Compound; Space group; System; Theory; Remark; Result
triclinic CeSbTe3P2O15; P-1; -; ML-r2SCAN; -; hole effective mass 48 m0
amorphous IGZO (Ga:In:Zn = 47:42:11); -; -; ML-r²SCAN+rVV10; a learned potential made the glass; formation energy E_f -1.86 eV/atom
Mn2Pd9As; P4/mmm; -; ML-r2SCAN; -; plasma energy ħω_p 3.78 eV
Sr6Sc2S9; P-31m; -; ML-r2SCAN; -; bulk modulus 53 GPa
orthorhombic YMoN3; Ama2; at a temperature of 300 K; ML-r2SCAN; -; kL (no isotope scattering) 5.5 W/m·K
tetragonal ZnGeSe2; P4/mmm; neutral vacancy on the Zn sublattice, Zn-rich limit; ML-r²SCAN+rVV10; -; energy of formation 0.23 eV
CsLiMoO4; Cc; Cl on O's site; ML-HSE06; further charges may be stable; trap level Et − Ev (+1/0) 3.74 eV
Ir (111) in contact with MoO2 (100); -; -; ML-r²SCAN+rVV10; this method failed a lab check; work of separation (WoS) 1.89 J m⁻²
cubic Si7TaSe8; Fm-3m; single Ta ↔ Si site swap, charge: 0; ML-r2SCAN; -; formation energy of a pair of neighbouring anti-site defects 1.89 eV
monoclinic BiGaIn2Se6; C2/c; -; ML-r²SCAN+rVV10; -; conduction-band effective mass 0.46 m0
cubic TiC (100)/cubic K2Te (111) junction; -; -; ML-r²SCAN+rVV10; this method failed a lab check; work of interfacial separation 0.34 J m⁻²
amorphous In81Al11Zr8 oxide; -; -; ML-r2SCAN; a learned potential made the glass; total dielectric constant (electronic + ionic) 16.2
MgO/AlxGa1−xSb (x = 0.25) heterojunction on GaAs(110); -; -; ML-HSE06+SOC; this method failed a lab check; valence band offset Ev(MgO) − Ev(Al0.25Ga0.75Sb) -2.49 eV
Zn (0001) in contact with Ti-terminated Ti2SnC (0001); -; -; ML-r²SCAN+rVV10; this method failed a lab check; work of separation (WoS) 3.47 J m⁻²
Ta (111)–1L PdSe2 interface; -; -; ML-r²SCAN+rVV10 with HSE06 band edges; this method failed a lab check; n-SBH 1.33 eV
GdB2 on Ge(111); -; -; ML-r²SCAN with HSE06 band edges; "this method failed a lab check; 4f levels left out"; n-SBH 0.46 eV